amorphous Al39Ba32Si16B13 oxide
functional: ML-r2SCAN+rVV10
remark: a learned potential made the glass
mean coordination of the cations: 5.01

amorphous Ga44In36Ni11Sn9 oxide
functional: ML-r2SCAN+rVV10
remark: a learned potential made the glass
mean coordination of the cations: 5.13

melt-quenched amorphous hafnium barium aluminum tantalum oxide (Ba/(Hf+Ba+Al+Ta) = 0.23, Al/(Hf+Ba+Al+Ta) = 0.23, Ta/(Hf+Ba+Al+Ta) = 0.1)
functional: ML-r2SCAN+rVV10
remark: a learned potential made the glass
mean coordination of the cations: 6.02

melt-quenched amorphous SiAlON (32.5 at.% Si, 2.8 at.% Al, 55.6 at.% O and 9.1 at.% N)
functional: ML-r2SCAN+rVV10
remark: a learned potential made the glass
mean coordination of the cations: 3.99

amorphous Sn57Zr43 oxide
functional: ML-r2SCAN+rVV10
remark: a learned potential made the glass
mean coordination of the cations: 6.16

amorphous Ni56Zr34Al10 oxide
functional: ML-r2SCAN+rVV10
remark: a learned potential made the glass
mean coordination of the cations: 5.36

melt-quenched amorphous AlBiON (29 at.% Al, 15.6 at.% Bi, 32.7 at.% O and 22.7 at.% N)
functional: ML-r2SCAN+rVV10
remark: a learned potential made the glass
mean coordination of the cations: 4.48

melt-quenched amorphous gallium indium tantalum oxide (In/(Ga+In+Ta) = 0.36, Ta/(Ga+In+Ta) = 0.22)
functional: ML-r2SCAN+rVV10
remark: a learned potential made the glass
mean coordination of the cations: 5.23

amorphous Si66W34 oxynitride with 38% N
functional: ML-r2SCAN+rVV10
remark: a learned potential made the glass
mean coordination of the cations: 4.39

amorphous Si35P25B24Zr16 oxide
functional: ML-r2SCAN+rVV10
remark: a learned potential made the glass
mean coordination of the cations: 4.08

melt-quenched amorphous tungsten silicon titanium oxide (Si/(W+Si+Ti) = 0.27, Ti/(W+Si+Ti) = 0.08)
functional: ML-r2SCAN+rVV10
remark: a learned potential made the glass
mean coordination of the cations: 4.78

amorphous Hf71W29 oxide
functional: ML-r2SCAN+rVV10
remark: a learned potential made the glass
mean coordination of the cations: 5.98